Estimates, from a fitted model

Columns: ML-estimated total thermal conductivity [W/(m K)]; ML-estimated melting point [K]; ML-estimated Debye temperature θ_D [K]; ML-estimated average volume per atom [Å³]
Al0.8In0.2As: 12.4 1586 348 23.6
As4In12P6Te3: 3.84 1157 230 28.0
Cu5IKO10V2: 1.75 1242 325 14.11
Br12Cr3Cs2Na: 0.55 780 133 31.6
HgLaNiRhY3: 3.21 1110 194 24.7
AsMgBi: 2.62 825 179 26.8
magnesium methanide (Mg2C): 20.3 1838 795 13.51
DyGdPt: 7.0 1721 177 24.7
BiClO2Zn: 1.50 1080 230 17.66
LuGG (Lu3Ga5O12): 7.4 2114 505 11.35
LiY0.9Er0.1F4: 4.74 1092 420 11.94
CoPPt: 12.3 1383 327 12.56
Cd0.92Zn0.08Te: 2.84 1278 164 32.9
dichlorodioxomolybdenum(VI) (MoO2Cl2) (Pmc2_1): 2.18 557 220 21.2
CaSn2Sb2: 1.76 1022 212 30.0
Nd4.95Lu0.05O9 (P2_1/c): 2.96 2346 378 15.13